P-421m AgYTe2(001) on P-3m1 Pr2O3(01-11), fit 2 was studied in ML-r²SCAN+rVV10 with HSE06 band edges (remark: 4f levels left out), where its valence band offset E<sub>v</sub>(AgYTe<sub>2</sub>) − E<sub>v</sub>(Pr<sub>2</sub>O<sub>3</sub>) equals 2.41 eV.
Within ML-r²SCAN+rVV10 with HSE06 band edges, TiN(001) on Si2N2O(010) (sinoite structure) is found to have an E<sub>c</sub> − E<sub>F</sub> at the interface of 3.71 eV.